compound, symmetry, case, theory, remark, result
RhPtSb, Pnma, -, "ML-r2SCAN+rVV10, from the Fermi surface", -, mean plasma frequency 3.27 eV
MgS, Cmcm, Cl in an interstitial position (Cl_{i}), "an ML model of the study of a defect (r2SCAN+rVV10, against HSE06's band edges)", further charges may be stable, "defect's formation energy in mid-gap, under the growth that favours it 2.52 eV"
Bi2O3(−101) (bismite structure)/Cr(110) interface, -, -, ML-r2SCAN+rVV10 with HSE06 band edges, -, electron barrier 1.06 eV
Zn3CdSe4, P-43m, -, ML-r2SCAN+rVV10, -, mean lattice thermal conductivity with one isotope of each element at 300 K by the Boltzmann equation in r2SCAN 8.5 W/(m K)
RaZrS3, P63/mmc, -, ML-r2SCAN+rVV10, -, hole mass 0.82 m_e
HfNi2Sc3, P4mm, -, ML-DFT-r2SCAN, -, formation energy -0.28 eV per atom
Cr3GeP, P-421m, "chromium–germanium anti-site defect pair, charge: 0", ML-DFT-r2SCAN, -, energy to exchange two nearby atoms 2.44 eV
Ti2S(PS4)2, C2/m, -, ML-DFT-HSE06, -, predicted band gap 1.61 eV
"ZnSe/Al0.875In0.125As heterostructure, pseudomorphic on GaAs(001)", -, -, ML-HSE06 + spin-orbit coupling, this method failed a lab check, electron barrier from the first layer into the second 0.15 eV
YPaFe4, F-43m, -, ML-DFT-r2SCAN, -, bulk modulus 108 GPa
crystalline NiN in contact with amorphous SiO2, -, -, ML-DFT-r2SCAN, a learned potential made the glass, unrelaxed work of separation 0.56 J/m²
a-SiO2/a-HfO2 interface with Pr–Y oxide interlayer (cation ratio 50:50), -, -, ML-DFT-r2SCAN, a learned potential made the glass; this method failed a lab check; the HfO2 is largely crystalline, threshold shift -0.525 V
(0001) Se2NiRh3 surface, R-3m, -, ML-DFT-r2SCAN, -, work function 4.91 eV
Y2Cu3ZnGa4, P-4m2, -, ML-DFT-r2SCAN, -, formation energy -0.49 eV per atom
Sc4MgIn5, P4/mmm, -, ML-DFT-r2SCAN, -, plasma frequency 3.75 eV
Co2ZnSiTe3Se, Cm, -, ML-DFT-r2SCAN, -, mean electron effective mass 1.36 electron masses
BaLaInGa, F-43m, -, ML-DFT-r2SCAN, -, formation energy -0.49 eV per atom
Na2CdSnS4, I-4, -, ML-r2SCAN and r2SCAN+rVV10, -, static dielectric constant 7.1
Zr2Cu on InGaP2(001), -, -, ML-DFT-r2SCAN, -, interface energy -1.47 J/m²
ordered NaAlTe1.5S0.5, P1, -, ML-DFT-HSE06, -, predicted band gap 3.29 eV
Sr6Ga12CuNi9Pd2, P4mm, -, ML-DFT-r2SCAN, -, predicted band gap 0.00 eV
kesterite Ag2CdSnSe4, -, -, ML-DFT-r2SCAN, without LO-TO splitting, highest zone-center phonon frequency 221 cm⁻¹
non-crystalline barium aluminum hafnium oxide (Ba0.59Al0.22Hf0.19O1.3), -, -, ML-DFT-r2SCAN, a learned potential made the glass, static dielectric constant 14.6
BeO(11−20) (wurtzite structure)/Na(110) interface, -, -, ML-r2SCAN+rVV10, this method failed a lab check, work of separation 0.29 J/m²
ZnAu2TaTe4, P-42c, -, ML-DFT-r2SCAN, -, formation energy -0.21 eV per atom
non-crystalline Ti-doped SiO2 (18 cation % Ti), -, -, ML-DFT-HSE06, a learned potential made the glass, predicted gap with tail states 5.19 eV
"non-crystalline Sb-O-Te (26 at.% O and 21 at.% Te, balance Sb)", -, -, ML-r2SCAN with HSE06's shift, a learned potential made the glass; this method failed a lab check, predicted Tauc gap 0.92 eV
Ca2MgZr3N6, Pmmm, "neutral N vacancy (V_{N}), in the nitrogen-rich limit", ML-DFT-r2SCAN, -, formation energy 2.79 eV
amorphous Ge33Te56Se11, -, -, an ML model of a learned potential, -, density 5.13 g/cm³
ZnTe(110)–ZrPt3 interface, -, -, ML-DFT-r2SCAN, -, interface energy 1.10 J/m²
Ba6CaI2F12, P-6, "I migration by the vacancy mechanism, charge: 2, path: the easiest", ML-r2SCAN on a learned potential's paths, -, migration barrier 0.88 eV
C2/m Nb2Se(001) on Imma SiB3(100), -, -, ML-r2SCAN+rVV10 with HSE06 band edges, this method failed a lab check, electron barrier 0.89 eV